A fitted model's guesses for possibly hypothetical materials:

| Formula | Symmetry | Theory | Remark | Result |
|---|---|---|---|---|
| C4H8N2O | P21/c | ML-r2SCAN | without LO-TO splitting | highest phonon wavenumber at q = 0 (without LO–TO splitting) 3266 1/cm |
| amorphous La31Se33O36 | - | ML-r2SCAN+rVV10 | a learned potential made the glass | mass per unit volume 5.8 g cm⁻³ |